A fitted model's guesses for known or invented materials (not calculations):

crystal, method, remark, Schottky barrier height for electrons [eV]
monolayer SnS2 on TiN(110), ML-r2SCAN+rVV10 with HSE06 band edges, this method failed a lab check, 0.42